Predictions of a model fitted to DFT for known or invented materials (not first-principles results).

At the ML-r²SCAN level, a pair of Ni_Si and Si_Ni antisite defects in Ni2NaSi (Pnma) (charge: 0) shows an energy to exchange two nearby atoms of 1.73 eV.
At the ML-r²SCAN level, the (110) surface of RhPt12Ni10In (Pmmm) shows a surface energy of 1.80 J/m2.
At the ML-HSE06 level, KWTaO6 (P1) shows an estimated band gap of 4.36 eV.
According to ML-r²SCAN, ZrO2 with a Re3W metal gate (remark: a learned potential made the glass; this method failed a lab check) has an effective work function of 4.20 eV.
At the ML-PBEsol level, Ta5Li2N7 (I4/mmm) shows an estimated band gap of 0.00 eV.
At the ML-r²SCAN+rVV10 with HSE06 band edges level, R-3m Bi(0001) on F-43m CdS(110) (remark: this method failed a lab check) shows an electron barrier of 0.38 eV.
According to ML-r²SCAN, Al2O3 with a crystalline HfTi metal gate (remark: a learned potential made the glass; this method failed a lab check) has an effective work function of 3.60 eV.
According to ML-r²SCAN, the (100) surface of CdGa2S4 (cadmium thiogallate) (I-4) has an ionization energy of 6.57 eV.